formula; symmetry; theory; predicted Eg [eV]
Cr2Si; P-1; ML-DFT-r2SCAN; 0.0
Al3Ba4Ga; Pmm2, no. 25; ML-DFT-r2SCAN; 0.0
Ac3Cr2LiO9; C2, no. 5; ML-r2SCAN+U; 0.9
CRuTi3; P4/mmm, no. 123; ML-DFT-PBEsol; 0.0
Cu5La2Pd5; Pmmm, no. 47; ML-DFT-r2SCAN; 0.0
Pt3RuSi4Y2; P-4m2, no. 115; ML-DFT-r2SCAN; 0.0
Cu3Te3Y; Imm2, no. 44; ML-r2SCAN+rVV10; 0.5
GaPt2RhSn2Y3; Amm2, no. 38; ML-DFT-r2SCAN; 0.0